Estimates for ideal, clean interfaces

| compound | theory | remark | work of separation [J/m²] |
|---|---|---|---|
| Cr(100) deposited on WC(10-10) | ML-estimated r2SCAN+rVV10 | - | 4.86 |
| Cu(111) deposited on ZnGeAs2(110) | ML-estimated r2SCAN+rVV10 | this method failed a lab check: work of separation | 1.77 |
| Si3N4(10−10) (β-silicon nitride structure) covered by Ba(110) | ML-estimated r2SCAN+rVV10 | this method failed its lab check | 1.43 |
| Pm-3m YPt3(111) on Pm-3m Ti3AlN(110) | ML-estimated r2SCAN+rVV10 | - | 4.31 |
| P63/mmc C(0001) on Cmcm YGe3(010) | ML-estimated r2SCAN+rVV10 | - | 0.99 |
| ZrGe2(010) deposited on CaF2(111) | ML-estimated r2SCAN+rVV10 | this method failed a lab check: work of separation | 0.64 |
| Im-3m Li(110) on Fd-3m LaPt2(100) | ML-estimated r2SCAN+rVV10 | - | 2.08 |
| Nb3Te(100) deposited on Lu(10-10) | ML-estimated r2SCAN+rVV10 | - | 3.39 |
| Hf(10-10) deposited on YPt3(100) | ML-estimated r2SCAN+rVV10 | - | 5.49 |
| KAgO(110) deposited on GeS(001) | ML-estimated r2SCAN+rVV10 | - | 0.36 |
| I4/mmm VNi3(101) on Fm-3m Al(110) | ML-estimated r2SCAN+rVV10 | - | 5.05 |
| Pm-3m LaZn(110) on P63/mmc BN(0001) | ML-estimated r2SCAN+rVV10 | this method failed a lab check: work of separation | 0.4 |
| Fm-3m ThP(100) on Cmcm V2B3(111) | ML-estimated r2SCAN+rVV10 | - | 2.27 |
| PtCoO2(0001) deposited on LaCuOS(001) | ML-estimated r2SCAN+rVV10 | this method failed a lab check: work of separation | 2.57 |
| Au(110) deposited on Ba2CaWO6(110) | ML-estimated r2SCAN+rVV10 | this method failed a lab check: work of separation | 1.09 |
| Hf2Ge(211) deposited on CaS(100) | ML-estimated r2SCAN+rVV10 | this method failed a lab check: work of separation | 0.91 |